Q: What does ML-r2SCAN+rVV10 give for Fm-3m BaO(100) on R-3m Bi4Te3(10-11) (remark: this method failed a lab check)?
A: The work of separation is 0.4 J/m².

Q: What does ML-r2SCAN+rVV10 give for β-K2SO4 (100)/orthorhombic barium zinc fluoride (010) (remark: this method failed a lab check)?
A: The work of separation is 0.5 J/m².

Q: What does ML-r2SCAN+rVV10 give for Fd-3m C(100) on Pm-3m TiIr3(100) (remark: this method failed a lab check)?
A: The work of separation is 6.2 J/m².

Q: What does ML-r2SCAN+rVV10 give for tetragonal copper aluminum diselenide (110)/cubic indium arsenide (110) (remark: this method failed a lab check)?
A: The work of separation is 0.6 J/m².

Task: estimate the ML-r2SCAN+rVV10 result for Pmmn CuTe(001) on P42/mnm MgF2(100) (remark: this method failed a lab check).
Answer: work of separation 0.2 J/m²

Task: estimate the ML-r2SCAN+rVV10 result for Pm-3m FeCo(110) on P21/c As2S3(010) (remark: this method failed a lab check).
Answer: work of separation 1.9 J/m²

Task: estimate the ML-r2SCAN+rVV10 result for hexagonal carbon (0001)/orthorhombic La3TaO7 (100) (remark: this method failed a lab check).
Answer: work of separation 0.3 J/m²

Q: What does ML-r2SCAN+rVV10 give for F-43m CdSe(110) on P63/mmc K3As(0001) (remark: this method failed a lab check)?
A: The work of separation is 0.6 J/m².

Task: estimate the ML-r2SCAN+rVV10 result for cubic titanium nitride (100)/MAX-phase Ti2GaN (0001) (remark: this method failed a lab check).
Answer: work of separation 3.1 J/m²

Q: What does ML-r2SCAN+rVV10 give for pyrite-type palladium diarsenide (110)/cubic barium selenide (100) (remark: this method failed a lab check)?
A: The work of separation is 0.6 J/m².

Task: estimate the ML-r2SCAN+rVV10 result for tetragonal Ba2Nb5O9 (001)/orthorhombic Ir2Si (001) (remark: this method failed a lab check).
Answer: work of separation 1.8 J/m²

Q: What does ML-r2SCAN+rVV10 give for rock-salt lithium fluoride (100)/bcc tantalum (100) (remark: this method failed a lab check)?
A: The work of separation is 0.8 J/m².

Q: What does ML-r2SCAN+rVV10 give for cubic lead selenide (111)/rhombohedral Ba3As2O8 (0001) (remark: this method failed a lab check)?
A: The work of separation is 0.6 J/m².

Task: estimate the ML-r2SCAN+rVV10 result for orthorhombic barium metasilicate (001)/rhombohedral barium titanate (11-20) (remark: this method failed a lab check).
Answer: work of separation 0.9 J/m²

Q: What does ML-r2SCAN+rVV10 give for half-Heusler lithium zinc nitride (110)/L10 platinum manganese (110) (remark: this method failed a lab check)?
A: The work of separation is 2.5 J/m².

Q: What does ML-r2SCAN+rVV10 give for F-43m BP(110) on Fdd2 PtF4(110) (remark: this method failed a lab check)?
A: The work of separation is 2.8 J/m².